# Predictions of a model fitted to DFT for materials that may not exist

[ML-r2SCAN] MgHf2O5 (space group Cmcm), (010) surface, from the bulk band edges: ionisation energy = 7.65 eV
[ML-HSE06] ordered SrTe0.8S0.2(103) surface (space group I4/mmm), from the bulk band edges: ionisation energy = 4.70 eV
[ML-r2SCAN] Ag2BeGeTe4(211) surface (space group I-4), from the bulk band edges: ionisation energy = 5.22 eV
[ML-HSE06] MoO12Sc6(21-31) surface (space group R-3), from the bulk band edges: ionisation energy = 7.68 eV
[ML-HSE06] AgB6BaLi3O12(0001) surface (space group R-3), from the bulk band edges: ionisation energy = 5.60 eV
[ML-HSE06] Al3GdO6(010) surface (space group Ibam), from the bulk band edges: ionisation energy = 8.45 eV
[ML-r2SCAN+rVV10] Ca3Mg2As2S2 (space group R-3m), (0001) surface, from the bulk band edges: ionisation energy = 3.71 eV
[ML-r2SCAN] Ni3S8Ta2(110) surface (space group Pbam), from the bulk band edges: ionisation energy = 5.67 eV
[ML-r2SCAN] H6KMgN3(11-3) surface (space group P21/c), from the bulk band edges: ionisation energy = 4.14 eV
[ML-HSE06] Cu2Hf2O5(001) surface (space group P-1), from the bulk band edges: ionisation energy = 6.02 eV
[ML-r2SCAN+rVV10] TiSnS3 (space group Pnma), (102) surface, from the bulk band edges: ionisation energy = 5.16 eV
[ML-HSE06] GaAl11O17 (space group P63/mmc), (11-20) surface, from the bulk band edges: ionisation energy = 6.62 eV